Estimated by a model fitted to DFT

2H-MoS2 in P63/mmc, Sn on Mo's site next to interstitial Cl by ML-predicted DFT-HSE06 (remark: shallow levels aren't counted) → (0/-) CTL above the VBM 0.17 eV